Machine-learning estimates, not calculations

crystal & space group & case & functional & remark & result \\
\hline
ZB InP & - & As dopant on a P site paired with an In antisite on the P site & surrogate HSE & shallow levels aren't counted & transition level above valence band (+2/+1) 0.14 eV \\
tetragonal SnO & - & B dopant on a Sn site paired with the Cu interstitial & ML-estimated HSE & - & binding energy (positive if they attract) (B_Sn(0) + Cu_i(+1) → B_Sn–Cu_i(+1)) 0.55 eV \\
wurtzite GaN & - & As dopant on a N site paired with a Zr dopant on a Ga site & ML-predicted HSE & - & binding energy (positive if they attract) (As_N(+1) + Zr_Ga(+1) → As_N–Zr_Ga(+2)) -0.52 eV \\
4H-SiC & - & Al dopant on a Si site paired with the N interstitial & estimated HSE & shallow levels aren't counted & transition level above valence band (+2/+1) 0.15 eV \\
corundum (Al2O3) & - & Ag dopant on an Al site paired with a Mo dopant on an Al site & ML-predicted HSE & - & binding energy (positive if they attract) (Ag_Al(-2) + Mo_Al(+2) → Ag_Al–Mo_Al(0)) 2.02 eV \\
sinoite (Si2N2O) & - & Hf dopant on a Si site paired with a K dopant on a Si site & estimated HSE & - & binding energy (positive if they attract) (between neutral defects) 0.93 eV \\
α-quartz SiO2 & P3221 & Hf on Si's site next to Y on Si's site & surrogate HSE & - & binding energy (positive if they attract) (Hf_Si(0) + Y_Si(0) → Hf_Si–Y_Si(0)) 0.43 eV \\
wurtzite ZnO & P63mc & Br dopant on an O site paired with an O monovacancy & ML-estimated HSE & - & binding energy (positive if they attract) (Br_O(+1) + v_O(0) → Br_O–v_O(+1)) 0.28 eV \\